{"formula": "Ba2Ca(AsO4)2", "sg": "R-3m", "xc": "ML-r2SCAN meta-GGA", "electron effective mass [electron masses]": 0.45}
{"formula": "Gd2MoO6", "sg": "P2/c", "xc": "ML-r2SCAN meta-GGA", "electron effective mass [electron masses]": 6.8}
{"formula": "cubic Ba2 Na1 O6 Re1", "sg": "Fm-3m", "xc": "ML-r²SCAN+rVV10", "electron effective mass [electron masses]": 1.06}
{"formula": "cubic H6 Li1 Rb2 Sc1", "sg": "Fm-3m", "xc": "ML-r2SCAN meta-GGA", "electron effective mass [electron masses]": 0.92}